Every entry in this file is a machine-learned estimate of what the listed functional would return, not a calculated or measured result. Some random noise has been added.

The ML-HSE06 pair binding energy for In2O3 (Ia-3) containing an extra Al atom between lattice sites and the Mg-on-In substitution as nearest neighbours (remark: all defects neutral) is about 3.8 eV.
Q: What is the ML-HSE06 neutral-pair binding energy for HfZrO4 (Pc) containing an extra Pd atom between lattice sites and one H atom in place of a host O atom as nearest neighbours? A: 4.3 eV.
The association energy (energy released on pairing, with all species neutral) that ML-HSE06 assigns to Sc on the Mo sublattice as a nearest neighbour of an extra Al atom on the monolayer in monolayer MoSe2 is 1.9 eV.
For an interstitial Mn atom next to a single As atom replacing N in AlN (P63mc), the ML-HSE06 pair binding strength (energy by which the neutral pair lies below its separate neutral constituents) is about 1.49 eV.
